glassy 62.6HfO<sub>2</sub>·25.7MgO·11.7La<sub>2</sub>O<sub>3</sub> was studied in ML-r2SCAN+rVV10 (remark: a learned potential made the glass), where its mass density ρ<sub>m</sub> equals 7.66 g/cm3.
Within ML-r2SCAN+rVV10, glassy 59.5Al<sub>2</sub>O<sub>3</sub>·20.7Lu<sub>2</sub>O<sub>3</sub>·19.8TiO<sub>2</sub> (remark: a learned potential made the glass) is found to have a mass density ρ<sub>m</sub> of 4.92 g/cm3.
Within ML-DFT (r2SCAN), melt-quenched amorphous Mo<sub>72</sub>In<sub>22</sub>Zr<sub>6</sub> (remark: a learned potential made the glass) is found to have a mass density ρ<sub>m</sub> of 9.27 g/cm3.
Within ML-r2SCAN+rVV10, glassy Ge<sub>27</sub>Si<sub>7</sub>Se<sub>49</sub>S<sub>17</sub> (remark: a learned potential made the glass) is found to have a mass density ρ<sub>m</sub> of 3.66 g/cm3.